GaHf2O12RuV2 [P42nm] was studied in ML-r2SCAN+U, where its hole effective mass in the ab plane equals 5.4 m₀.